Provenance: each value below was estimated by a machine-learned model emulating the named method, and none was calculated or measured. Some random noise has been added.

This section concerns arsenic on the Ge sublattice at the interface that Ge(001) forms with V$_3$Si (remark: an idealized interface), whose energy of segregation (dopant at the optimal interface site minus dopant in the semiconductor) in ML-DFT (r2SCAN) is -1.7 eV.
According to ML-DFT (r2SCAN), the dopant segregation energy for the Ru/Si(110) heterointerface hosting an extra chlorine atom between lattice sites (remark: an idealized interface) equals -2.35 eV.
The entry for indium occupying one Si site at the buried interface of CaAl$_2$ (relaxed from COD 1010450)-covered Si(111) (remark: an idealized interface) records the ML-DFT (r2SCAN) best-site segregation energy as -1.9 eV.
As for the Ta$_2$AlC/Si(111) heterointerface hosting interstitial iron (remark: an idealized interface), the interface segregation energy with ML-DFT (r2SCAN) comes out at about -2.50 eV.
